Surrogate-model predictions

Within surrogate HSE06, substitutional N on the O sublattice paired with Sn at a Cu site in cuprite Cu2O is found to have a binding energy (positive if they attract) (N_O(0) + Sn_Cu(+1) → N_O–Sn_Cu(+1)) of 0.61 eV.

The C-on-O substitution and substitutional Na on the Hf site side by side in Hf0.5Zr0.5O2 in hafnia's polar orthorhombic form, with Hf and Zr in alternate (001) planes was studied in estimated HSE06 (remark: shallow levels aren't counted), where its location of ε(+5/+3) above the valence band edge equals 1.05 eV.

Within surrogate HSE06, Cd on the Si site next to Cl at an O site in ZrSiO4 [I41/amd] is found to have a reaction energy gain for Cd_Si(-2) + Cl_O(+1) → Cd_Si–Cl_O(-1) of 1.59 eV.

Mo substituting for Hf and Mg at a site normally held by Hf side by side in monoclinic HfO2 was studied in surrogate HSE06, where its binding energy (positive if they attract) (Mg_Hf(-2) + Mo_Hf(-1) → Mg_Hf–Mo_Hf(-3)) equals -0.35 eV.

A complex of the Cd-on-Sn substitution and H at an interstitial site at nearest-neighbour separation in alpha-SnO was studied in ML-HSE06 (remark: shallow levels aren't counted), where its ε(+1/-1) measured down from the conduction band edge equals 0.47 eV.

Within estimated HSE06, an As_Si substitution next to an extra, interstitial copper atom in SiGe, ordered as zinc blende (the real alloy is random) (remark: shallow levels aren't counted) is found to have a thermodynamic charge transition level (+2/0) from the valence band of 0.59 eV.

Within ML-HSE06, a P atom occupying a Ga site paired with Zn on the Ga site in monoclinic Ga2O3 (remark: shallow levels aren't counted) is found to have a transition level above valence band (+2/+1) of 0.39 eV.

Ca on Ge's site next to Se on O's site in argutite (GeO2) was studied in ML-HSE06 (remark: shallow levels aren't counted), where its thermodynamic 0/-1 level above the valence band equals 1.92 eV.

Within surrogate r2SCAN, mobile interstitial Ta carrying total charge +3 in In2O3 (bixbyite) is found to have an energy barrier for diffusion (excluding formation) of 1.81 eV.

Within ML-predicted r2SCAN, interstitial carbon diffusion in La2O3 [P-3m1] (hexagonal, charge 0) is found to have a migration barrier of 1.55 eV.

S on the N sublattice next to an extra Co atom between lattice sites in wurtzite GaN [P63mc] was studied in ML-HSE06, where its Fermi-level-dependent binding energy at mid-gap equals -0.58 eV.

Within ML-estimated HSE06, mobile interstitial B with charge +1 in AlN (wurtzite) is found to have a diffusion barrier of 1.34 eV.

Within surrogate HSE06, a vacancy on the Sc site beside substitutional S on the O sublattice in bixbyite Sc2O3 (remark: shallow levels aren't counted) is found to have a ε(+1/-1) above the valence band maximum of 2.38 eV.

Within surrogate r²SCAN, vanadium diffusing interstitially in elemental silicon (triply positive) is found to have a migration barrier of 1.47 eV.

Within surrogate HSE06, Te on O's site next to a vacancy of O in HfSiO4 [I41/amd] (remark: shallow levels aren't counted) is found to have a transition level below conduction band (+2/0) of 3.57 eV.

One Sr atom in place of a host Zn atom adjacent to the Si_O substitutional defect in wurtzite ZnO was studied in ML-estimated HSE06, where its complex binding energy, Si_O(0) + Sr_Zn(0) → Si_O–Sr_Zn(0) equals -0.15 eV.